Properties predicted by machine learning for real and hypothetical materials:

* rhombohedral YPd4In3 (space group R-3m): ML-DFT-r2SCAN reflectance (550 nm) 48.1 %
* hexagonal Zr5PbSb3 (space group P63/mcm): ML-DFT-r2SCAN reflectance (550 nm) 49.9 %
* tetragonal ScPd7Ge2 (space group I4/mmm): ML-DFT-r2SCAN reflectance (550 nm) 58.3 %
* rhombohedral Nb2SiTe2S2F3 (space group R3m): ML-DFT-r2SCAN reflectance (550 nm) 29.2 %